| compound | symmetry | system | theory | heat of solution with respect to the pure elemental solute [eV] |
|---|---|---|---|---|
| Sn | Pm-3n | dilute Mo solute | ML-r2SCAN | 2.7 |